The numbers that follow are not calculations or measurements: all are machine-learned estimates of what the specified method would give. Some random noise has been added.

For a system consisting of substitutional Se on the O site in the first coordination shell of an interstitial Hf atom in wurtzite ZnO, the ML-HSE06 binding energy (cost of moving the two defects far apart, all species neutral) is -0.4 eV.
The pair binding energy for the V_Ga defect and Mo on the Ga sublattice on neighbouring sites in β-Ga2O3 (remark: all defects neutral), according to ML-HSE06, is 3.0 eV.
Q: What is the ML-HSE06 binding energy for interstitial O and the Au_i defect side by side in α-Al2O3 (remark: all defects neutral)? A: 1.4 eV.
In this work, the pairing energy (isolated neutral defects minus neutral pair, positive if bound) for one Fe atom in place of a host Ga atom and a single Cd atom replacing Ga in adjacent positions in the zinc-blende GaP lattice at the ML-HSE06 level is 0.62 eV.
Estimated defect-pair binding energy (all species neutral, positive for attraction) for monoclinic ZrO2 with the Cr_i defect sitting right next to the Li_Zr substitutional defect (ML-HSE06): 7.3 eV.
Going by ML-HSE06, the neutral complex binding energy for the first-neighbour pair formed by Fe at an interstitial site and an extra Pt atom between lattice sites in ZnS (F-43m) should be about 1.47 eV.
The table lists the ML-HSE06 complex binding energy (sum of the two neutral formation energies minus that of the neutral pair) for one Ag atom in an interstitial position paired with Na at a site normally held by Hf at nearest-neighbour distance in HfSiO4 (I41/amd) as 7.51 eV.
ML-HSE06 pairwise binding energy for SrTiO3 containing one Pt atom in an interstitial position and the P_Ti substitutional defect as nearest neighbours (remark: all defects neutral): about 1.7 eV.
